Properties predicted by machine learning for possibly hypothetical materials (not simulated directly)

ML-r2SCAN gives NaZr2Ti11N13 (P63/mmc) a spin-orbit-corrected cohesive energy E_coh of 6.5 eV per atom. ML-r2SCAN predicts that Pt3Cu2Ag (P-3m1) has a spin-orbit-corrected cohesive energy E_coh of 4.5 eV per atom.